Surrogate-model predictions

At the surrogate HSE06 level, O on the As sublattice and Na at a site normally held by Ga side by side in zinc-blende GaAs (remark: shallow levels aren't counted) shows a transition level above valence band (0/-1) of 0.08 eV.
According to estimated HSE06, the Co_i-F_i pair in 4H-SiC has a binding energy with the Fermi level at mid-gap of 0.95 eV.
At the ML-estimated HSE06 level, the Re-on-Hf substitution and a single Co interstitial side by side in HfO2 (Pca21) shows an association energy for Re_Hf(-1) + Co_i(0) → Re_Hf–Co_i(-1) of 0.92 eV.
According to ML-predicted HSE06, the -2 state of Ta_Ca–V_Ca pair in fluorite CaF2 has an energy barrier for diffusion (excluding formation) of 2.24 eV.
According to surrogate r2SCAN, the +3 state of Cl_O with a neighbouring V_O in ZrSiO4 (zircon-type) has a diffusion barrier of 2.71 eV.
According to surrogate HSE06, the Hf_Ge-Sc_Ge complex in quartz-type GeO2 has a binding energy (positive if they attract) (Hf_Ge(0) + Sc_Ge(-1) → Hf_Ge–Sc_Ge(-1)) of 0.05 eV.
At the surrogate HSE06 level, mobile interstitial Si in charge state 0 in zinc-blende BAs shows a rate-limiting migration barrier of 1.35 eV.
According to ML-HSE06, a nearest-neighbor pair of substitutional Li on the Ga sublattice and substitutional B on the Ga sublattice in zinc-blende GaP (F-43m) has a binding energy with pair and constituents neutral of 0.24 eV.